Estimates, from a fitted model

# ML-estimated energy of formation [eV/atom]; ML-estimated volume per atom [Å³]; ML-estimated characteristic Debye temperature [K]
VFeO3 = -2.1 10.12 510
ScBr$_3$ = -2.0 30.5 170
InSeBr (P6$_3$mc) = -0.8 30.1 150
Ca$_5$As$_3$ = -1.2 26.7 310
AlBa = -0.25 34.4 210
CaNaN = -0.53 16.92 470
PrHO = -2.4 14.47 380
SrCu2 (Pnma) = -0.05 21.4 220
SrSi$_2$I$_2$NCl$_5$ = -1.5 29.8 160
Rh$_2$Ti = -0.62 14.38 360
BiRb = -0.44 43.5 110
Mn$_2$Au$_2$O$_7$ = -1.0 11.68 330
K3MoN3 = -0.48 20.0 280
BiCO$_3$ = -1.4 13.26 290
LaSe12 = -0.35 27.9 170
RbH$_3$Cl$_4$ = -1.1 23.1 170
Cr2FeCl6O25 = -0.50 14.67 270
LiLaAl$_3$ = -0.42 20.9 420
Ta3Al = -0.16 17.35 240
NbN3 = -0.31 10.70 540
TmBr$_3$ = -2.2 33.7 140
BiSbF$_8$ = -2.3 15.17 240
Rh$_2$Al = -0.68 13.65 380
Na3Zr3N5 = -1.3 13.60 520